Calculated results with some random noise added

approximate HSE06 gives Hf substituting for Y next to a Zr_Y substitution in bixbyite Y2O3 a +2/+1 thermodynamic level (from VBM) of 4.66 eV.

approximate HSE06 predicts that a nearest-neighbor pair of a F interstitial and interstitial F in monoclinic ZrO2 (remark: the host may rearrange around F_i–F_i(0)) has a transition level above valence band (0/-2) of 2.3 eV.

approximate HSE06 predicts that B substituting for C next to Sc at a site normally held by Si in 4H-SiC (remark: B_C–Sc_Si can rearrange into a lower defect) has a -1/-2 thermodynamic level (from VBM) of 1.94 eV.

approximate HSE06 predicts that a nearest-neighbor pair of sulfur replacing an oxygen atom and hafnium substituting for gallium in beta-Ga2O3 has a transition level for +3/+1 relative to the VBM of 1.38 eV.

approximate HSE06 gives a Ti_Hf substitution paired with a Hf vacancy in polar orthorhombic HfO2 (remark: Ti_Hf–v_Hf(-4) may not be converged; Ti_Hf–v_Hf(-5) may not be converged; Ti_Hf–v_Hf can rearrange into a lower defect) a thermodynamic charge transition level (-4/-5) from the valence band of 5.21 eV.

approximate HSE06 gives a S_N substitution paired with substitutional Si on the Al sublattice in w-AlN (remark: at or just beyond a band edge in HSE06) a thermodynamic 0/-2 level above the valence band of 5.91 eV.